Estimates for ideal, clean interfaces

Crystal	Method	Remark	Work of separation [J m⁻²]
Ta(110) on NiSi2(110) (fluorite structure)	ML-r2SCAN+rVV10	this method has passed no lab check, and failed one on pairs that react	4.1
P4/mmm PdHg(110) on Pm-3m ScPt3(111)	ML-r2SCAN+rVV10	-	2.7
Pm-3n Nb3Sn(100) on Fm-3m LaBi(100)	ML-r2SCAN+rVV10	-	1.7
Fm-3m Pd(110) on P-3m1 SiTe2(0001)	ML-r2SCAN+rVV10	-	2.5